Machine-learning estimates, not calculations

With ML-r2SCAN, we obtain for I diffusing interstitially in zincblende indium phosphide (space group F-43m) (q = -1) a migration barrier of 0.92 eV.
Calculations on the Sn(Hf)-Sc(Hf) complex in o-hafnium oxide (space group Pca21) with ML-estimated HSE06 yield a binding energy (positive if they attract) (Sc_Hf(+1) + Sn_Hf(0) → Sc_Hf–Sn_Hf(+1)) of 0.12 eV.
With ML-predicted HSE06, we obtain for the Vac(Zr)-Vac(Hf) complex in HZO (space group Pc) (chemically ordered alloy) a binding energy (positive if they attract) (v_Hf(-1) + v_Zr(-1) → v_Hf–v_Zr(-2)) of 1.39 eV.
Calculations on the Li(i)-Sr(Ga) complex in IGZO (space group P2/m) (chemically ordered alloy) with ML-HSE06 yield a binding energy (positive if they attract) (Sr_Ga(-1) + Li_i(+1) → Sr_Ga–Li_i(0)) of 0.53 eV.
With ML-HSE06, we obtain for the Li(i)-Ca(Si) complex in sinoite (disilicon dinitride oxide) a binding energy (positive if they attract) (Fermi level at the conduction band's bottom) of -0.3 eV.
Calculations on the Ni(Si)-Ga(Si) complex in 4H-silicon carbide (space group P63mc) with surrogate HSE06 yield a binding energy (positive if they attract) (Ga_Si(0) + Ni_Si(0) → Ga_Si–Ni_Si(0)) of 0.41 eV.
Calculations on the Y(Ga)-Sn(Ga) complex in β-gallium oxide with surrogate HSE06 yield a binding energy (positive if they attract) (Sn_Ga(+1) + Y_Ga(0) → Sn_Ga–Y_Ga(+1)) of -0.03 eV.
Calculations on the Na(i)-W(Si) complex in diamond cubic silicon (space group Fd-3m) with surrogate HSE06 yield a binding energy (positive if they attract) (W_Si(0) + Na_i(+1) → W_Si–Na_i(+1)) of 0.32 eV.
Calculations on the Zr(Mo)-P(S) complex in molybdenite (molybdenum disulfide) (space group P63/mmc) with ML-predicted HSE06 yield a binding energy (positive if they attract) (P_S(-1) + Zr_Mo(-2) + 2 h⁺ → P_S–Zr_Mo(-1)) of 0.06 eV.
Calculations on the Sc(Mg)-Cd(Mg) complex in rocksalt magnesium oxide with surrogate HSE06 (remark: shallow levels aren't counted) yield a transition level below conduction band (+2/+1) of 6 eV.
Calculations on interstitial C next to interstitial Li in wurtzite GaN (space group P63mc) with ML-estimated HSE06 yield a binding energy (positive if they attract) (between neutral defects) of 1.49 eV.
With surrogate HSE06, we obtain for the Zr(Ge)-Ga(Si) complex in zincblende SiGe (chemically ordered alloy) a binding energy (positive if they attract) (Fermi level at the conduction band's bottom) of 0.03 eV.
With ML-estimated HSE06, we obtain for W migration by the interstitial mechanism in Sc2O3 (space group Ia-3) (bixbyite, charge +1) a migration barrier of 2.27 eV.
Calculations on the N(i)-Ga(Al) complex in α-alumina with ML-predicted HSE06 (remark: shallow levels aren't counted) yield a transition level above valence band (0/-1) of 3.62 eV.
With ML-r2SCAN, we obtain for Hf diffusing interstitially in rhombohedral yttrium oxyfluoride (space group R-3m) (q = +4) a migration barrier of 2.14 eV.
With ML-predicted HSE06, we obtain for the C(La)-Al(La) complex in A-type lanthanum oxide (remark: shallow levels aren't counted) a transition level above valence band (-3/-5) of 4.38 eV.